Estimates, from a fitted model

# ML-estimated forbidden gap [electron-volts]; ML-estimated Youngs modulus [GPa]; ML-estimated relative permittivity
GeSe0.75S0.25, 1.3 48 21.6
AgScBaS3, 2.2 80 16.8
Cd0.56Pt0.44S, 1.4 59 14.6
Ho2Zr0.2Ti1.8O7, 3.6 260 77
CuAl0.3Ga0.7Te2, 1.5 64 11.2
AgNa2SbS3 [#14], 2.1 31 13.7
Cd0.14Sr0.86O, 4.4 140 13.6
Fe2K6GeO8, 2.7 48 9.0